Properties predicted by machine learning.

Fe(110)/HfO$_2$(111) (baddeleyite structure) interface by ML-r2SCAN+rVV10 with HSE06 band edges -> φ$_{Bn}$ 1.68 eV
Sc8GaC4 [I4/m], (101) surface by ML-DFT-r2SCAN -> work function 3.37 eV
LaC$_2$ in contact with AlSb(110) by ML-r2SCAN with HSE06 band edges (remark: this method failed a lab check) -> φ$_{Bn}$ 0.72 eV
crystalline Ru$_3$W/a-Al$_2$O$_3$, interfacial oxygen 7 nm⁻² by ML-DFT-r2SCAN (remark: a learned potential made the glass) -> unrelaxed W$_{ad}$ 1.53 J/m^2
SnAl/a-HfSiO$_4$ by ML-DFT-r2SCAN (remark: a learned potential made the glass) -> unrelaxed W$_{ad}$ 0.67 J/m^2
F$_5$MnTl [#15] by ML-r2SCAN+U -> estimated energy band gap 0.75 eV
Ag$_2$O$_3$(010) [Fdd2] covered by Ta$_4$AlC$_3$(0001) [P6$_3$/mmc], lattice match 2 by ML-r2SCAN+rVV10 with HSE06 band edges (remark: this method failed a lab check) -> φ$_{Bn}$ 0.46 eV
As₂TeSeS [No. 9], Cl_S center by ML-DFT-HSE06 (remark: further charges may be stable) -> acceptor level (-/0) above E$_v$ 1.08 eV
Ga$_7$Te$_{10}$(01$\bar{1}$2) [R32] with an In(110) [I4/mmm] overlayer by ML-r2SCAN+rVV10 (remark: this method failed a lab check) -> interfacial work of separation 0.67 J/m^2
GeLa$_2$Mn$_3$N$_8$Sn$_2$ [#7] by ML-DFT-r2SCAN -> compression modulus 124 GPa
GaRb$_3$S$_3$ [#14] by ML-r2SCAN+rVV10 -> hole effective mass 9.9 mₑ
As$_2$O$_{12}$SbY$_3$ [#164] by ML-DFT-HSE06 -> ion-clamped dielectric constant 3.58
MgV$_2$O$_6$(001) [C2/m] with a LiZn(111) [Fd$\bar{3}$m] overlayer, lattice match 2 by ML-r2SCAN+rVV10 (remark: this method failed a lab check) -> interfacial work of separation 1.22 J/m^2
H$_5$C$_4$Se$_4$IO [#6] by ML-r2SCAN+rVV10 -> E$_f$ -0.06 eV atom⁻¹
Ag$_7$Br$_9$FHgNa$_3$S [#82] by ML-r2SCAN+rVV10 -> estimated energy band gap 0.99 eV
amorphous Al$_{0.12}$B$_{0.16}$Se$_{0.72}$ by ML-r2SCAN+D3 (remark: a learned potential made the glass) -> estimated gap without tail states 1.73 eV
CuO$_3$Ti [#73] by ML-r2SCAN+U and HSE06 -> ion-clamped dielectric constant 5.49
C$_{16}$H$_{13}$Br$_4$N [#2] by ML-DFT-r2SCAN -> hole effective mass 7.6 mₑ
As$_4$Cs$_2$PSr$_5$Y [#9] by ML-DFT-r2SCAN -> hole effective mass 2.36 mₑ
InP0.5Sb0.5/In0.375Al0.625As on AlAs0.5Sb0.5(001) by ML-HSE06 + spin-orbit coupling (remark: this method failed a lab check) -> conduction band offset of In$_{0.375}$Al$_{0.625}$As with respect to InP$_{0.5}$Sb$_{0.5}$ 0.32 eV
ML SnSe$_2$ on a TaSe$_2$ electrode by ML-r2SCAN+rVV10 with HSE06 band edges (remark: this method failed a lab check) -> φ$_{Bn}$ 0.52 eV
AuF$_6$Pt [#15], native Au interstitial, in the growth that favours it most by ML-r2SCAN with HSE06 band edges (remark: further charges may be stable) -> defect formation energy E^f for a mid-gap Fermi level 1.25 eV
(11$\bar{2}$0) CuLiO$_3$Zn surface [#160] by ML-DFT-r2SCAN -> valence band maximum below the vacuum level 5.58 eV
I-4 Ni3P(100) on Cmce Bi2TeO6(010), fit 2 by ML-r2SCAN+rVV10 (remark: this method failed a lab check) -> interfacial work of separation 1.84 J/m^2
(10$\bar{1}$0) Cu$_4$Ga$_3$Hf$_3$Ni$_5$Pt$_{18}$ surface [#189] by ML-DFT-r2SCAN -> work function 4.94 eV
Te$_3$W [#47] by ML-DFT-r2SCAN -> estimated energy band gap 0.00 eV
Cd$_4$SSe$_2$Te [#121], Ta substitutional on Cd by ML-r2SCAN+rVV10 with HSE06 band edges (remark: further charges may be stable) -> donor level (0/+) above E$_v$ 1.50 eV
O$_8$Sr$_6$Zr [#225], native O interstitial by ML-r2SCAN with HSE06 band edges (remark: further charges may be stable) -> donor level (0/+) above E$_v$ 0.80 eV
AlInN$_2$ [#26], native N interstitial, in the growth that favours it most by ML-r2SCAN with HSE06 band edges (remark: further charges may be stable) -> defect formation energy E^f for a mid-gap Fermi level 3.77 eV
($\bar{1}$11) GeNaTe$_2$ surface [#2] by ML-r2SCAN+rVV10 -> E$_{surf}$ 0.29 J/m^2
(011) Al$_9$B$_{12}$Cr$_2$La surface [#71] by ML-DFT-r2SCAN -> work function 4.06 eV
amorphous SiO2/HfO2 with an oxide layer of 75% Sc and 25% Sr by ML-DFT-r2SCAN (remark: a learned potential made the glass; this method failed a lab check; the HfO2 is largely crystalline) -> ΔVt -0.453 V